Machine-learning estimates, not calculations

Compound & Method & Remark & Work of separation [J/m^2] \\
\hline
film of Nb₅Se₄(110) on RhSi(110) & ML-predicted r2SCAN+rVV10 & - & 1.33 \\
film of WP₂(111) on TbZn(110) & ML-predicted r2SCAN+rVV10 & - & 3.13 \\
film of Ba₂ZrO₄(001) on ScF₃(100) & ML-predicted r2SCAN+rVV10 & - & 0.36 \\
film of RuAl(100) on RbSmO₂(101̄4) & ML-predicted r2SCAN+rVV10 & this method failed a lab check: work of separation & 1.57 \\
P4/mmm NbRu(111) on I41/amd YSi2(101) & ML-predicted r2SCAN+rVV10 & - & 4.26 \\
film of SiO₂(001) (I4̄2d) on InOF(011) & ML-predicted r2SCAN+rVV10 & - & 2.27 \\
film of V(110) on Bi₂GeO₅(100) & ML-predicted r2SCAN+rVV10 & this method failed a lab check: work of separation & 4.59 \\
P63/mmc AgAlO2(10-10) on P-4m2 AlInP2(100) [zincblende (110)] & ML-predicted r2SCAN+rVV10 & - & 1.06 \\
film of hexagonal NbN(101̄1) on Ti₃InN(100) & ML-predicted r2SCAN+rVV10 & - & 3.54 \\
film of LaOS(110) on PtS₂(0001) & ML-predicted r2SCAN+rVV10 & - & 0.51 \\
film of Zr₂Si(101) on ScGe(010) & ML-predicted r2SCAN+rVV10 & - & 2.19 \\
film of AuSn₄(001) on BaF₂(111) & ML-predicted r2SCAN+rVV10 & this method failed a lab check: work of separation & 0.27 \\